Surrogate-model predictions

We ran ML-predicted r2SCAN on C-vacancy-assisted migration of C-site Ru in 4H-silicon carbide (+2 charge state) and found that its migration barrier is 5.7 eV.
We ran surrogate HSE06 on interstitial P diffusion in θ-alumina (+3 charge state) and found that its migration barrier is 1.66 eV.